Machine-learning estimates, not calculations

Within surrogate r²SCAN+rVV10, the HfO2 (−111) (baddeleyite type)–Ce (111) interface (remark: this method failed a lab check: a work of adhesion's change between two substrates) is found to have a work of separation (WoS) of 1.91 J m⁻².
Within surrogate r²SCAN+rVV10, TaN (11-20) (P-6m2) with a Nb3Sn (100) overlayer is found to have a work of interfacial separation of 4.61 J m⁻².
Within surrogate r²SCAN+rVV10, OsP2 (101) with a TmAu (110) overlayer (remark: this method failed a lab check: work of separation) is found to have a work of interfacial separation of 3 J m⁻².
Within surrogate r²SCAN+rVV10, Cu3TaSe4 (100) with a Zr3Te (100) overlayer (remark: this method failed a lab check: work of separation) is found to have a work of interfacial separation of 1.66 J m⁻².
Within surrogate r²SCAN+rVV10, VN (100) with a SrMg (110) overlayer is found to have a work of interfacial separation of 1.4 J m⁻².
Within surrogate r²SCAN+rVV10, GaP (110) with a NiGe (001) overlayer (remark: this method failed a lab check: work of separation) is found to have a work of interfacial separation of 1.23 J m⁻².
NdTe (100) with an YB6 (110) overlayer was studied in surrogate r²SCAN+rVV10, where its work of interfacial separation equals 1.58 J m⁻².
LaZn5 (10-10) with a NbIr3 (100) overlayer was studied in surrogate r²SCAN+rVV10, where its work of interfacial separation equals 4.4 J m⁻².
Within surrogate r²SCAN+rVV10, SrGa4O7 (110) with an Ir (110) overlayer (remark: this method failed a lab check: work of separation) is found to have a work of interfacial separation of 1.9 J m⁻².
Within surrogate r²SCAN+rVV10, fcc Co (100) with an Al (111) overlayer is found to have a work of interfacial separation of 4.29 J m⁻².
ThSe (100) with an AuZn (100) overlayer was studied in surrogate r²SCAN+rVV10, where its work of interfacial separation equals 1.73 J m⁻².
Within surrogate r²SCAN+rVV10, C2/m NiPS3(001) on Cmcm DyCl3(021) is found to have a work of interfacial separation of 0.18 J m⁻².
hexagonal MoTe2 (0001) with a Ta2C (0001) overlayer was studied in surrogate r²SCAN+rVV10 (remark: this method failed a lab check: work of separation), where its work of interfacial separation equals 1.74 J m⁻².
the scheelite-type CaWO4 (001)–Co (0001) interface was studied in surrogate r²SCAN+rVV10 (remark: this method failed a lab check: a work of adhesion's change between two substrates), where its work of separation (WoS) equals 0.98 J m⁻².
TbTe (100) with a Ca (100) overlayer was studied in surrogate r²SCAN+rVV10, where its work of interfacial separation equals 0.93 J m⁻².
Within surrogate r²SCAN+rVV10, P-3m1 Ni2In3(01-11) on P42/mnm IrO2(110) is found to have a work of interfacial separation of 2.26 J m⁻².
Ia-3 Dy2O3(110) on R-3m MgCN2(11-20) was studied in surrogate r²SCAN+rVV10, where its work of interfacial separation equals 1.2 J m⁻².
Within surrogate r²SCAN+rVV10, Pm-3m CuAu3(111) on I41md NbAs(001) is found to have a work of interfacial separation of 3.6 J m⁻².
Fe (100) with a TiGe2 (001) overlayer was studied in surrogate r²SCAN+rVV10, where its work of interfacial separation equals 3.78 J m⁻².
Ce(001) on Zr-ended SrZrO3(010) (orthorhombic perovskite structure) was studied in surrogate r²SCAN+rVV10 (remark: this method failed a lab check: a work of adhesion's change between two substrates), where its work of separation (WoS) equals 1.76 J m⁻².
Within surrogate r²SCAN+rVV10, the Y-terminated aluminium diboride-type YB2 (0001)–CuZn (110) interface (remark: this method has passed no lab check, and failed one on pairs that react) is found to have a work of separation (WoS) of 2.61 J m⁻².
Fm-3m Ca(100) on Cmcm ZrSi(010) was studied in surrogate r²SCAN+rVV10, where its work of interfacial separation equals 1.87 J m⁻².
P21/c MoO2(010) on P63/mmc Co(10-10) was studied in surrogate r²SCAN+rVV10, where its work of interfacial separation equals 2.05 J m⁻².
Within surrogate r²SCAN+rVV10, TlSbTe2 (0001) with a Ti3AlC2 (0001) overlayer (remark: this method failed a lab check: work of separation) is found to have a work of interfacial separation of 1.76 J m⁻².
R-3m HgIn(11-20) on Pm-3m BaZrO3(100) was studied in surrogate r²SCAN+rVV10 (remark: this method failed a lab check: work of separation), where its work of interfacial separation equals 0.67 J m⁻².
TiGa3 (112) with a Mo5Ge3 (101) overlayer was studied in surrogate r²SCAN+rVV10, where its work of interfacial separation equals 3.31 J m⁻².
Within surrogate r²SCAN+rVV10, rhombohedral Al2O3 (01-12) with a W5Si3 (100) overlayer (remark: this method failed a lab check: work of separation) is found to have a work of interfacial separation of 1.64 J m⁻².
Within surrogate r²SCAN+rVV10, WSi2 (001) with a ZrSi2 (010) overlayer is found to have a work of interfacial separation of 3.58 J m⁻².
Ta3N5 (001) with a KH (100) overlayer was studied in surrogate r²SCAN+rVV10, where its work of interfacial separation equals 1.18 J m⁻².
Ba2HfS4 (110) with a PtSi (101) overlayer was studied in surrogate r²SCAN+rVV10 (remark: this method failed a lab check: work of separation), where its work of interfacial separation equals 1.19 J m⁻².
Within surrogate r²SCAN+rVV10, P-6m2 MoP(0001) on P63/mmc MoSe2(0001) (remark: this method failed a lab check: work of separation) is found to have a work of interfacial separation of 2.14 J m⁻².
Within surrogate r²SCAN+rVV10, BaSnO3 (100) with a LaH2 (111) overlayer (remark: this method failed a lab check: work of separation) is found to have a work of interfacial separation of 2.69 J m⁻².